Properties predicted by machine learning for materials that may not exist (not first-principles results)

Cs3GdCl6 [C2/c] / ML-r²SCAN+rVV10 / predicted Eg^dir 4.4 eV
Sc2SbSe4 [P4/nnc, No. 126] / ML-r²SCAN+rVV10 / predicted Eg^dir 1.0 eV
Li3Tl8Ag9I20 [P-1, No. 2] / ML-r²SCAN+rVV10 / predicted Eg^dir 2.5 eV
Sr2SnO2F2 [I-4m2, No. 119] / ML-HSE06 / predicted Eg^dir 3.2 eV
C10H10N4S [P-1, No. 2] / ML-HSE06 / predicted Eg^dir 3.3 eV
MgCu4S5 [P63, No. 173] / ML-HSE06 / predicted Eg^dir 0.7 eV
LiMg2TiF8 [Fm-3m, No. 225] / ML-r²SCAN+U / predicted Eg^dir 1.9 eV
LiAlMo2O8 [P-3m1, No. 164] / ML-HSE06 / predicted Eg^dir 5.4 eV
OsMn3O10 [P-1, No. 2] / ML-HSE06 / predicted Eg^dir 1.6 eV
SrYAgS3 [P21/m, No. 11] / ML-r2SCAN / predicted Eg^dir 1.4 eV
Sr2In3Ga10Ag5Po9Te6 [P-1, No. 2] / ML-HSE06 / predicted Eg^dir 0.9 eV
Zn2Sn3O8 [C2/m, No. 12] / ML-HSE06 / predicted Eg^dir 3.3 eV
C22H18CdN8O8 [P-1, No. 2] / ML-HSE06 / predicted Eg^dir 3.7 eV
CdAl2Si2O8 [P-3, No. 147] / ML-r2SCAN / predicted Eg^dir 4.6 eV
Rb3PaGe2O6 [C2/m, No. 12] / ML-r²SCAN+rVV10 / predicted Eg^dir 2.8 eV
RhSb3O9 [C2/c, No. 15] / ML-r2SCAN / predicted Eg^dir 0.9 eV